Surrogate-model predictions

We ran estimated r²SCAN+rVV10 on a ZrPtGe(100)/Hf$_{2}$Te(100) junction and found that its work of separation W$_{sep}$ is 2.3 J/m2. When a Cu(110)/ZrB$_{12}$(110) junction is calculated with estimated r²SCAN+rVV10, the work of separation W$_{sep}$ is 3.68 J/m2.